| crystal | space group | functional | interband ε2 (3 eV) |
|---|---|---|---|
| Mg4Pd2Pt5Rh3 | Cmmm | ML-r2SCAN meta-GGA | 11.1 |
| La6Mg23Te | Fm-3m | ML-r2SCAN meta-GGA | 8.9 |
| Sr2Pt6LiGe | C2/m | ML-r2SCAN meta-GGA | 12.8 |
| La2Rh3GeP4 | P-4m2 | ML-r2SCAN meta-GGA | 13.3 |
| CdIn5Ga4 | P4/mmm | ML-r2SCAN meta-GGA | 4.43 |
| ScMnSi | P4/nmm | ML-r2SCAN meta-GGA | 11.7 |
| TiNi4Cu | P6/mmm | ML-r2SCAN meta-GGA | 17.7 |
| La4NiSeS2 | P2/m | ML-r2SCAN meta-GGA | 5.89 |
| Ti3Ir2C2 | R-3m | ML-r2SCAN meta-GGA | 19.2 |
| Mg3ZrZn4 | P4/mmm | ML-r2SCAN meta-GGA | 18.4 |
| Ba2MnFeGe2 | P4/nmm | ML-r2SCAN meta-GGA | 10.5 |
| Nb2CoOs4Pd | P4/mmm | ML-r2SCAN meta-GGA | 29.9 |
| Au3Zn | P63/mmc | ML-r2SCAN meta-GGA | 7.52 |
| BaRu2 | I4/mmm | ML-r2SCAN meta-GGA | 14.9 |
| O21Mn8Ti7C12 | Fm-3m | ML-r2SCAN meta-GGA | 4.25 |
| ordered InAl0.5Ga1.5Ni2 | P-4m2 | ML-r2SCAN meta-GGA | 11.8 |
| LuAgGe | P-62m | ML-r2SCAN meta-GGA | 18.4 |
| TiTa4W5 | C2 | ML-r2SCAN meta-GGA | 17.2 |
| Rh4ZnB3 | Pmmm | ML-r2SCAN meta-GGA | 13.1 |
| Ta6V | I4/mmm | ML-r2SCAN meta-GGA | 15.8 |
| Mg2Ag5Pd | Pbam | ML-r2SCAN meta-GGA | 5.70 |
| Ba2RhPdZn6 | Fm-3m | ML-r2SCAN meta-GGA | 13.0 |
| ScMn7V7CrO24 | Im-3 | ML-r2SCAN+U | 2.10 |
| LaInAg3Te3 | P-42m | ML-r2SCAN meta-GGA | 12.5 |
| Ca2TiAlN | P4/mmm | ML-r2SCAN meta-GGA | 9.2 |
| Nb2W3 | I4/mmm | ML-r2SCAN meta-GGA | 19.7 |
| Y5Ru3Al2 | I213 | ML-r2SCAN meta-GGA | 16.0 |
| ThIrGa | P-62m | ML-r2SCAN meta-GGA | 16.3 |
| Sr3Cu2In9 | Immm | ML-r2SCAN meta-GGA | 12.5 |
| PdAgZn3 | P21/m | ML-r2SCAN meta-GGA | 9.4 |
| Nb2FeCuB | P4/mmm | ML-r2SCAN meta-GGA | 17.9 |
| Ti6MnWN2 | P-4m2 | ML-r2SCAN meta-GGA | 16.9 |